Estimates, from a fitted model

Columns: ML-estimated band gap [eV]; ML-estimated heat of formation [eV/atom]; ML-estimated volume per atom [Å³ per atom]
Ba$_{3}$ZnRhO$_{6}$: 0.93 -2.3 15.43
Al$_{1.8}$Ga$_{0.2}$Se$_{3}$: 3.03 -1.1 24.7
ZnLi$_{2}$Ge$_{0.9}$Ti$_{0.1}$Se$_{4}$ [I$\bar{4}$2m]: 1.88 -0.9 23.1
K2MgTe2: 3.17 -1.2 37.1
FeGeNbO6: 2.35 -2.3 11.06
Zn$_{1.04}$Cu$_{1.9285}$Ag$_{0.1015}$Se$_{4}$Si$_{0.31}$Ge$_{0.66}$: 1.53 -0.45 21.7
NI$_{3}$ [R$\bar{3}$]: 1.54 0.35 36.7
Fe3Al2Ge6O18 [P6/mcc]: 3.26 -2.1 12.08